| Crystal | Symmetry | System | Method | Remark | Result |
|---|---|---|---|---|---|
| a-Al2O3 with a TaLu3 metal gate, with 7 interfacial O atoms per nm² | - | - | ML-r²SCAN | a learned potential made the glass | unrelaxed Wad 3.2 J/m^2 |
| Na2UBi2Se6 | C2/m | - | ML-r²SCAN | - | estimated band gap Eg 1.0 eV |
| K(110) deposited on MgWO4(−111) | - | - | ML-r2SCAN+rVV10 | this method failed a lab check | ideal work of separation 0.8 J/m^2 |
| BaSr2O3 | P-3m1 | (10-12) surface | ML-r²SCAN | - | ionisation energy 3.6 eV |
| TiNb2Sb | Ama2 | - | ML-LDA | - | B0 176 GPa |
| Ba5Pt4P4 | I4/m | (100) surface plane | ML-r²SCAN | - | vacuum work function 2.5 eV |
| amorphous Ti-B-Zn-O (cation ratio Ti:B:Zn = 73:19:8) | - | - | ML-r2SCAN+rVV10 | a learned potential made the glass | formation energy relative to the pure elements -3.0 eV/atom |
| a-SiO2/a-HfO2 heterostructure with a ternary oxide interlayer of 75 cation% Al and 25 cation% B | - | - | ML-r²SCAN | a learned potential made the glass; this method failed a lab check; the HfO2 is largely crystalline | shift in threshold voltage 0.14 V |
| TbPd5In2 | I4/mmm | (001) surface plane | ML-r²SCAN | - | DFT-r2SCAN adsorption energy of atomic carbon 3.4 eV |
| Ni3Co on amorphous SiO2 | - | - | ML-r²SCAN | a learned potential made the glass | unrelaxed Wad 0.9 J/m^2 |
| Ba(110) deposited on Hf-terminated HfB2(0001) | - | - | ML-r2SCAN+rVV10 | this method failed a lab check | ideal work of separation 1.8 J/m^2 |
| C9H11BrN2O4 | P2_1 | - | ML-r²SCAN | - | B0 13 GPa |
| Li2Sc2TiS6 | C2/m | - | ML-r²SCAN | - | mh* 0.6 m0 |
| Pr3Cd2Sb3O14 | P2_1 | - | ML-r2SCAN+U | - | heat of formation -2.4 eV/atom |
| amorphous Al-Ba-Si-Lu-O (cation ratio Al:Ba:Si:Lu = 53:20:17:10) | - | - | ML-r2SCAN+rVV10 | a learned potential made the glass | dens. 4.1 g cm⁻³ |
| InGa2N3 | Cmc2_1 | carbon-for-nitrogen substitution (C_N) | ML-r2SCAN with HSE06 band edges | further charges may be stable | E(0/-) - E_VBM 0.9 eV |
| CsNpWO6 | Imma | (101) surface plane | ML-r²SCAN | - | ionisation energy 4.0 eV |
| LiLa4GaO8 | Cmmm | - | ML-HSE06 | - | estimated band gap Eg 4.2 eV |
| Sc5Sn3 on Ge(001) | - | - | ML-r2SCAN with HSE06 band edges | this method failed a lab check | n-SBH 0.3 eV |
| SrGeS2 | Fmmm | cobalt-for-sulfur substitution (Co_S) | ML-r2SCAN with HSE06 band edges | further charges may be stable | E(0/-) - E_VBM 1.0 eV |
| Tl2CdZrSe4 | I-42m | (100) surface plane | ML-r2SCAN+rVV10 | - | surface energy σ 0.3 J/m^2 |
| Cu2ZnSiTe4(001)/ZnSb2O6(100) | - | - | ML-r2SCAN+rVV10 | this method failed a lab check | ideal work of separation 0.7 J/m^2 |
| Al3Fe3B12Mo3W2 | P2/m | - | ML-r²SCAN | - | B0 259 GPa |
| BaCl2(001)/OsSb2(010) | - | - | ML-r2SCAN+rVV10 | this method failed a lab check | ideal work of separation 0.3 J/m^2 |